Estimated by a model fitted to DFT

According to ML-estimated HSE06, a K_i interstitial beside the oxygen vacancy in α-quartz SiO2 (remark: shallow levels aren't counted) has a CBM-referenced depth of ε(+3/+1) of 5.99 eV.